## Ag2ZnIn2S5 (space group Cm), P atom occupying a S lattice site
an ML model of the study of a defect (r2SCAN, against HSE06's band edges) results
remark: further charges may be stable
defect formation energy (DFE) with EF at the center of the band gap, under defect-favoring growth conditions: 0.97 eV